Surrogate-model predictions

ScB2(11-20) (P6/mmm) with a VN(100) (Fm-3m) overlayer; ML-r2SCAN+rVV10; work of separation: 2.82 J/m²
Li2S(111) (Fm-3m) with a NaYS2(0001) (R-3m) overlayer; ML-r2SCAN+rVV10; work of separation: 0.69 J/m²
PbSe(100) (Fm-3m) with a SnSe(010) (Cmcm) overlayer; ML-r2SCAN+rVV10; work of separation: 0.44 J/m²
P42/mnm CrO2(110) on Fm-3m SrF2(110); ML-r2SCAN+rVV10 (remark: this method failed a lab check: work of separation); work of separation: 0.51 J/m²
P6/mmm YSi2(11-20) on P4/mmm Ba2Nb5O9(001); ML-r2SCAN+rVV10; work of separation: 1.22 J/m²
NbTe4(110) (P4/mcc) with an Os(10-10) (P63/mmc) overlayer; ML-r2SCAN+rVV10; work of separation: 1.93 J/m²
AuSn(0001) (P63/mmc) with a Ta2Si(112) (I4/mcm) overlayer; ML-r2SCAN+rVV10; work of separation: 3.16 J/m²
Ta(110) on a C40-type TaSi2(11−21) substrate; ML-r2SCAN+rVV10 (remark: this method has passed no lab check, and failed one on pairs that react); work of separation: 4.47 J/m²
P-1 Bi4O7(010) on P-3m1 AgScSe2(10-10); ML-r2SCAN+rVV10; work of separation: 0.35 J/m²
CuAl2(110) (I4/mcm) with a TmAu(110) (Pm-3m) overlayer; ML-r2SCAN+rVV10; work of separation: 2.37 J/m²
I4/mmm ZrH2(112) on F-43m AlAs(110); ML-r2SCAN+rVV10 (remark: this method failed a lab check: work of separation); work of separation: 1.36 J/m²
Sr2TiO4(001) (I4/mmm) with a GeO2(100) (P42/mnm) overlayer; ML-r2SCAN+rVV10; work of separation: 0.6 J/m²